Si25Ni9Ir6 in I41/amd; ML-r²SCAN; shear modulus 67 GPa
Si3Ag2Hg3BiSb7 in R-3; ML-r2SCAN+rVV10; shear modulus 20 GPa
CuPd3Ba4 in Pmm2; ML-r²SCAN; shear modulus 13 GPa
Mg2PdPt in I4/mmm; ML-r²SCAN; shear modulus 51 GPa
AuHf2Sb3 in P-4m2; ML-r²SCAN; shear modulus 42 GPa
Ti4O in P-42_1c; ML-r²SCAN; shear modulus 71 GPa
Mg4CaSi3 in Cmmm; ML-GGA-PBEsol; shear modulus 36 GPa
SnCdKCsSe4 in Pca2_1; ML-r²SCAN; shear modulus 9 GPa
TaSc5Zr21C22 in F-43m; ML-r²SCAN; shear modulus 138 GPa
Cu2Sn2Se3S3 in P-4m2; ML-r²SCAN; shear modulus 16 GPa
Sc3LuO6 in Ia-3; ML-r²SCAN; shear modulus 83 GPa
FeLu2Ge3Se7 in Fd-3m; ML-r²SCAN; shear modulus 30 GPa
ordered Mg0.25Zn2.75Ni2Ge in Imm2; ML-r²SCAN; shear modulus 53 GPa
AuCo5S8 in F-43m; ML-r²SCAN; shear modulus 46 GPa
YDyO2S in P3m1; ML-r²SCAN; shear modulus 71 GPa
LaCrP2O8 in P2/m; ML-r2SCAN+U; shear modulus 55 GPa